Task: estimate the ML-HSE06+SOC result for the junction between AlP and In0.375Al0.3125Ga0.3125As0.875Sb0.125 on a (001) In0.75Al0.25As substrate (remark: this method failed a lab check).
Answer: conduction-band edge of In0.375Al0.3125Ga0.3125As0.875Sb0.125 above that of AlP 0.06 eV

Q: What does ML-r2SCAN meta-GGA give for V4ZnIn9 intermetallic in Pna21?
A: The predicted VBM–CBM gap is 0.00 eV.

Q: What does ML-HSE06 hybrid DFT give for the lutetium barium iridium oxide Lu2BaIrO6 in P-1?
A: The predicted VBM–CBM gap is 1.35 eV.

Task: estimate the ML-r²SCAN+rVV10 result for the (21-31) surface of ScGa5 in P6/mmm.
Answer: specific surface energy 0.76 J/m^2

Q: What does ML-r²SCAN+rVV10 with HSE06 band edges give for a film of orthorhombic InBr(010) on rhombohedral YOF(0001)?
A: The valence-band edge of InBr above that of YOF is 2.99 eV.

Task: estimate the ML-HSE06 hybrid DFT result for amorphous Si66Y13Al11Ti10 oxynitride with 33% N (remark: a learned potential made the glass).
Answer: predicted E_gap (incl. tail states) 3.43 eV

Task: estimate the ML-HSE06 on a learned potential's paths result for oxygen vacancy diffusion in barium titanium tungsten oxide BaTiWO6 in P-31c (ion charge: -2, path: the easiest).
Answer: migration energy ΔEm 0.98 eV

Q: What does ML-r²SCAN+rVV10 give for the zinc indium tin arsenide ZnIn2SnAs4 in I-42m (calculated at 300 K)?
A: The isotopically pure lattice thermal conductivity is 17.1 W m⁻¹ K⁻¹.

Task: estimate the ML-r2SCAN meta-GGA result for a dilute In solute in Sn in I41/amd.
Answer: dissolution energy from the elemental solute 0.16 eV

Q: What does ML-r2SCAN meta-GGA give for the yttrium lutetium platinum sulfide Y5Lu15Pt4S16 in P-3m1?
A: The average linear thermal expansion coefficient at 300 K is 10.8 ×10⁻⁶ K⁻¹.

Task: estimate the ML model of a learned potential result for Si0.84Y0.12Sr0.04O1.53N0.25 glass.
Answer: mass density (ρ) 2.79 g cm⁻³

Task: estimate the ML model of a dielectric-dependent hybrid+SOC result for Ba0.5Pb0.5HfO3/KTa0.75Nb0.25O3 on SrTiO3(001) (remark: this method failed a lab check).
Answer: valence-band edge of Ba0.5Pb0.5HfO3 above that of KTa0.75Nb0.25O3 0.92 eV